compound; space group; case; method; ionization energy [eV]
Ca₃Ni₄MnS₈O₃₂ (311̄) surface; No. 9; -; ML-r2SCAN+U; 6.8
Au₃InN₂₀O₅₆ (100) surface; No. 2; -; ML-r2SCAN+rVV10; 8.0
AgBS₂ (110) surface; No. 15; -; ML-r2SCAN+rVV10; 5.6
Mg₃Cs₂Br₈ (001) surface; No. 11; -; ML-r²SCAN; 6.2
CsAgV2O6; C2/c; (110) surface; ML-r²SCAN; 5.9
OsIrSbTeSeS (001) surface; No. 4; -; ML-r2SCAN+rVV10; 5.0
YLaK₃Cs₃P₄S₁₆ (013) surface; No. 2; -; ML-r²SCAN; 4.9
AuNaP (010) surface; No. 64; -; ML-r2SCAN+rVV10; 3.7
Zn₂CaSb₂ (0001) surface; No. 164; -; ML-r2SCAN+rVV10; 4.6
Zr₃Mn₂S₈ (001) surface; No. 12; -; ML-r2SCAN+rVV10; 5.8
PuCdCsTe₃ (001) surface; No. 63; -; ML-r²SCAN; 4.2
Sr2Zn3(PO4)2(TeO3)2; P21/c; (001) surface; ML-r²SCAN; 6.1
Zn₂Sr₃O₅ (001) surface; No. 71; -; ML-r²SCAN; 3.1
NiSr₄Ge₃Te₄O₂₄ (21̄1̄2) surface; No. 149; -; ML-r²SCAN; 6.1
RbBaBiTeO6; F-43m; (311) surface; ML-r2SCAN+rVV10; 4.4
Ga4SiS4; Pa-3; (210) surface; ML-r²SCAN; 5.9